ML-r2SCAN+rVV10 gives cubic FeCo(110) grown on cubic Dy2O3(110) (remark: this method failed a lab check) a work per unit area to separate the interface into two free surfaces of 1.46 J/m2.